Q: What does ML-r2SCAN+rVV10 give for Mg2Pb3Se4Te8Zn6 (space group P-1, triclinic)?
A: The effective mass of electrons is 0.45 mₑ.

Q: What does ML-r2SCAN+U give for CrNaO16Sr6 (space group C2, monoclinic)?
A: The effective mass of electrons is 15.3 mₑ.

Task: estimate the ML-r2SCAN+rVV10 result for Ca3Tl2Br8 (space group C2/m).
Answer: effective mass of electrons 0.94 mₑ

Q: What does ML-r2SCAN+rVV10 give for AsCdLuSe (space group P6_3mc, hexagonal)?
A: The effective mass of electrons is 0.42 mₑ.

Q: What does ML-r2SCAN+rVV10 give for As8Ba10PSbZn4 (space group P2_1/c, monoclinic)?
A: The effective mass of electrons is 0.80 mₑ.

Q: What does ML-r2SCAN meta-GGA give for AsBMg15S15 (space group R3m, rhombohedral)?
A: The effective mass of electrons is 0.40 mₑ.

Q: What does ML-r2SCAN+rVV10 give for Ba5PdS3Sn2 (space group P2_1/c, monoclinic)?
A: The effective mass of electrons is 0.86 mₑ.

Task: estimate the ML-r2SCAN meta-GGA result for As4K2LaRe (space group I-4, tetragonal).
Answer: effective mass of electrons 1.02 mₑ